A fitted model's guesses for real and hypothetical materials (not calculations)

We ran ML-DFT (r2SCAN) on a (100) slab of Gd₂AlRhO₆ (P2₁/m, No. 11) and found that its ionization potential is 4.6 eV.
When the (001) surface of LiCr(TeO3)2 (I-42d) is calculated with ML-r2SCAN+U, the ionization potential is 5.1 eV.
When the (001) surface of CsPrPdO3 (C2/m) is calculated with ML-DFT (r2SCAN) (remark: 4f levels left out), the ionization potential is 1.9 eV.
We ran ML-DFT (r2SCAN) on a (130) slab of Nd₁₀S₁₉ (P4₂/n, No. 86) (remark: 4f levels left out) and found that its ionization potential is 4.7 eV.
When a (10-11) slab of Na₄CrIr₃S₈ (R-3m, No. 166) is calculated with ML-DFT (r2SCAN), the ionization potential is 4.1 eV.
When the (10-10) surface of NaCu3MnSbO6 (P-6c2) is calculated with ML-DFT (r2SCAN), the ionization potential is 4.6 eV.
When a (20-21) slab of KDyS₂ (P6₃/mmc, No. 194) is calculated with ML-r2SCAN+rVV10 (remark: 4f levels left out), the ionization potential is 4.8 eV.
When a (210) slab of magnesium germanium nitride (Pna2₁, No. 33) is calculated with ML-DFT (r2SCAN), the ionization potential is 5.1 eV.
When the (121) surface of LaZnO2F (Pnma) is calculated with ML-DFT (r2SCAN), the ionization potential is 5.3 eV.
We ran ML-r2SCAN+rVV10 on a (01-12) slab of Sr₃Y₄O₉ (R32, No. 155) and found that its ionization potential is 4.3 eV.
When a (001) slab of barium yttrium oxide (Pbcn, No. 60) is calculated with ML-r2SCAN+rVV10, the ionization potential is 5.0 eV.
We ran ML-DFT (r2SCAN) on a (001) slab of vanadium(IV) fluoride (I4/mmm, No. 139) and found that its ionization potential is 8.1 eV.
We ran ML-DFT (r2SCAN) on a (011) slab of Sr₃Ca₂LuGaSn₅O₁₈ (P2₁/m, No. 11) and found that its ionization potential is 5.3 eV.
When a (001) slab of HgIn₂Se₃ (C2/m, No. 12) is calculated with ML-DFT (r2SCAN), the ionization potential is 5.9 eV.
We ran ML-DFT (r2SCAN) on a (101) slab of NaAg₇Cr₈Hf₈S₃₂ (Fmm2, No. 42) and found that its ionization potential is 5.2 eV.
We ran ML-DFT (r2SCAN) on a (100) slab of Sr₂CaWO₆ (Pmmn, No. 59) and found that its ionization potential is 5.5 eV.
We ran ML-DFT (r2SCAN) on a (10-3) slab of ZnBeInPN₄ (P-1, No. 2) and found that its ionization potential is 5.2 eV.
We ran ML-r2SCAN+rVV10 on a (01-12) slab of Sc₄N₃H₃ (P-3m1, No. 164) and found that its ionization potential is 4.0 eV.
When a (10-11) slab of Ag₃Mo₃O₉(PO₄) (R-3m, No. 166) is calculated with ML-DFT (r2SCAN), the ionization potential is 6.7 eV.
When a (11-1) slab of HoMo₂SbO₉ (C2/c, No. 15) is calculated with ML-DFT (r2SCAN) (remark: 4f levels left out), the ionization potential is 7.3 eV.
When a (010) slab of SnTiO₄ (Pmn2₁, No. 31) is calculated with ML-r2SCAN+U, the ionization potential is 8.0 eV.
We ran ML-r2SCAN+rVV10 on a (10-1) slab of C₁₉H₁₈N₂ (P-1, No. 2) and found that its ionization potential is 4.9 eV.
When a (01-12) slab of RbLi₆TaO₆ (R-3m, No. 166) is calculated with ML-DFT (r2SCAN), the ionization potential is 3.9 eV.
When a (120) slab of K₂ZnBSe₃Br (Pmn2₁, No. 31) is calculated with ML-DFT (r2SCAN), the ionization potential is 4.9 eV.
When a (10-10) slab of Zn₂Th₃O₈ (P6₃mc, No. 186) is calculated with ML-r2SCAN+U, the ionization potential is 5.6 eV.
We ran ML-DFT (r2SCAN) on a (001) slab of Mg₅CdS₆ (C2/m, No. 12) and found that its ionization potential is 5.9 eV.
When a (01-12) slab of TlTmS₂ (R-3m, No. 166) is calculated with ML-r2SCAN+rVV10 (remark: 4f levels left out), the ionization potential is 5.3 eV.
We ran ML-r2SCAN+U+rVV10 on a (01-1) slab of BiVSiO₆ (P-1, No. 2) and found that its ionization potential is 7.4 eV.
We ran ML-DFT (r2SCAN) on a (10-1) slab of dineodymium trisulfide (C2/m, No. 12) (remark: 4f levels left out) and found that its ionization potential is 5.8 eV.
We ran ML-r2SCAN+U on a (01-1) slab of ferric niobate (P-1, No. 2) and found that its ionization potential is 7.1 eV.
When a (001) slab of Ca₄TiN₄ (C2/m, No. 12) is calculated with ML-DFT (r2SCAN), the ionization potential is 2.1 eV.
When the (010) surface of Mg2GaAsN4 (Pmn21) is calculated with ML-r2SCAN+rVV10, the ionization potential is 4.7 eV.